Surrogate-model predictions for materials that may not exist (not simulated directly):

orthorhombic KGdC₂O₆ in No. 26, Oᵢ by ML-r2SCAN with HSE06 band edges (remark: further charges may be stable) => (+/0) thermodynamic transition level above the valence band edge 0.82 eV
rhombohedral NiS(101̄1) on a tetragonal AgAlSe₂(101) substrate by ML-r2SCAN+rVV10 with HSE06 band edges (remark: this method failed a lab check) => electron Schottky barrier 1.32 eV
crystalline Ti3CdC4 on amorphous ZrO2 by ML-DFT-r2SCAN (remark: a learned potential made the glass) => unrelaxed W_sep 2.99 J/m²
monoclinic C₁₄H₂₄N₂ in No. 12 by ML-r2SCAN+rVV10 => conduction-band effective mass 3.5 m_e